Properties predicted by machine learning for real and hypothetical materials

crystal; method; remark; static relative permittivity εr
amorphous Si85Zr15 oxide; ML-r2SCAN; a learned potential made the glass; 4.92